Surrogate-model predictions

Calculations on Pt2Te3(0001) (R-3m) on a ZrTe5(010) (Cmcm) substrate with ML-r²SCAN+rVV10 yield an interface separation energy of 0.26 J/m2.
Calculations on I41/amd MoB(001) on Fm-3m NbN(100) with ML-r²SCAN+rVV10 yield an interface separation energy of 3.85 J/m2.
Calculations on Au(111) (Fm-3m) on a CaGa4O7(110) (C2/c) substrate with ML-r²SCAN+rVV10 (remark: this method failed a lab check: work of separation) yield an interface separation energy of 1.06 J/m2.
Calculations on Ni(111) (Fm-3m) on a BaAgSb(10-12) (P63/mmc) substrate with ML-r²SCAN+rVV10 (remark: this method failed a lab check: work of separation) yield an interface separation energy of 1.93 J/m2.
With ML-r²SCAN+rVV10, we obtain for Pm-3m CoAl(100) on P42/mnm SnO2(110) (remark: this method failed a lab check: work of separation) an interface separation energy of 2.87 J/m2.
With ML-r²SCAN+rVV10, we obtain for AuSn4(110) (Ccce) on a CaO(100) (Fm-3m) substrate (remark: this method failed a lab check: work of separation) an interface separation energy of 0.81 J/m2.
Calculations on P-3m1 Sc2C(01-11) on R-3m NaTmS2(10-14) with ML-r²SCAN+rVV10 (remark: this method failed a lab check: work of separation) yield an interface separation energy of 1.24 J/m2.
With ML-r²SCAN+rVV10, we obtain for Fm-3m LaH2(111) on F-43m ZnSe(111)A (remark: this method failed a lab check: work of separation) an interface separation energy of 1.33 J/m2.
Calculations on Fd-3m YNi2(100) on Fm-3m Ir(110) with ML-r²SCAN+rVV10 yield an interface separation energy of 4.64 J/m2.
Calculations on Pm-3m TmAu(111) on Cmc21 Si2N2O(010) with ML-r²SCAN+rVV10 (remark: this method failed a lab check: work of separation) yield an interface separation energy of 3.11 J/m2.
Calculations on a La(001) coating on CrB-type NbB(010) with ML-r²SCAN+rVV10 (remark: this method has passed no lab check, and failed one on pairs that react) yield a work of interfacial separation per unit area of 2.85 J/m2.
With ML-r²SCAN+rVV10, we obtain for WSi2(110) (I4/mmm) on a C(111) (Fd-3m) substrate (remark: this method failed a lab check: work of separation) an interface separation energy of 5.57 J/m2.
Calculations on HfPdSn(110) (F-43m) on a NiO(100) (Fm-3m) substrate with ML-r²SCAN+rVV10 yield an interface separation energy of 1.35 J/m2.
With ML-r²SCAN+rVV10, we obtain for ZrAl3(101) (I4/mmm) on a Nb3B2(100) (P4/mbm) substrate an interface separation energy of 4.1 J/m2.
Calculations on Mo5Si3(110) (I4/mcm) on a Co2MnSi(110) (Fm-3m) substrate with ML-r²SCAN+rVV10 yield an interface separation energy of 4 J/m2.
With ML-r²SCAN+rVV10, we obtain for BaNbO3(111) (Pm-3m) on a Ni3Se2(10-11) (R32) substrate an interface separation energy of 2.27 J/m2.